Neural-network predictions for materials that may not exist:

ML-r2SCAN run on Ta-doped Al at 750 K finished: free energy of segregation to grain boundaries = -0.31 eV